Formula & Symmetry & Method & sub-gap reflectivity R \\
\hline
Sb2Se5 & C2/m & ML-r2SCAN and r2SCAN+rVV10 & 0.30 \\